Machine-learning estimates, not calculations

ZB InP, vanadium interstitial next to a N interstitial
functional: ML-estimated HSE06 hybrid DFT
remark: shallow levels aren't counted
transition level below conduction band (+1/0): 0.47 eV